Values estimated by a neural network for real and hypothetical materials (not first-principles results).

* BL AlGaS3: ML-r²SCAN+rVV10 (remark: this method failed a lab check) reversible work of separation per unit interface area 0.271 J m-2
* BL AlTe2: ML-r²SCAN+rVV10 (remark: this method failed a lab check) reversible work of separation per unit interface area 0.284 J m-2
* BL BiSbTe3: ML-r²SCAN+rVV10 (remark: this method failed a lab check) reversible work of separation per unit interface area 0.308 J m-2
* BL WSe2: ML-r²SCAN+rVV10 (remark: this method failed a lab check) reversible work of separation per unit interface area 0.350 J m-2
* BL ThSe3: ML-r²SCAN+rVV10 (remark: this method failed a lab check) reversible work of separation per unit interface area 0.277 J m-2
* BL Al2Se5: ML-r²SCAN+rVV10 (remark: this method failed a lab check) reversible work of separation per unit interface area 0.269 J m-2
* BL Hf3Se2: ML-r²SCAN+rVV10 (remark: this method failed a lab check) reversible work of separation per unit interface area 0.502 J m-2
* BL MnSe2: ML-r²SCAN+rVV10 (remark: this method failed a lab check) reversible work of separation per unit interface area 0.316 J m-2